Estimates, from a fitted model

ML-estimated thermal conductivity κ [W/(cm K)]:
In2Cd2S5 = 0.0193
Co0.05Ti0.95Te2 = 0.0473
Co2Ti5O12 = 0.0298
Cd2Ge (Fm-3m) = 0.176
BiSnCaS3F = 0.0084
Rb2SrS2 = 0.0164
Zr3Ni3Pb4 = 0.059
NdTlTe2 (R-3m) = 0.0099
Ag3NaSe2 = 0.00356
Mg2Si0.5Ge0.5 (Fm-3m) = 0.0400
Zn0.46Be0.54Se = 0.088
NbCuClO = 0.0285
Ga10Be2CaAs10P2 = 0.0446
Ca2.88Fe0.09Mn0.03Al1.7Mo0.3Si3O12 = 0.052
Al0.02ZnIn1.98Te4 = 0.0180
Sc0.59Nb0.41CoN = 0.080
Ti0.1Hf0.9Te2 = 0.0182
SnBeAs2 = 0.111
W3Tl3GdCa4O19 = 0.0124
SrK2S2 (P-3m1) = 0.0297
SrHPbBiSe3 = 0.00491
Mg0.9Cd0.1Se = 0.0213
MgGeAs2 (I-42d) = 0.083
CuCo0.2Sn1.8S4 = 0.0128